Machine-learning estimates, not calculations

Formula; Space group; System; Method; Remark; Result
3C-SiC; -; O on the C sublattice paired with a single Be interstitial at nearest-neighbour distance; ML-estimated HSE06; -; complex binding energy, O_C(0) + Be_i(0) → O_C–Be_i(0) 1.53 eV
HfZrO4; Pc; nearest-neighbor pair of substitutional iron on the zirconium sublattice and substitutional carbon on the oxygen sublattice, an ordered alloy; surrogate HSE06; shallow levels aren't counted; (+2/+1) level measured from the valence band maximum 3.19 eV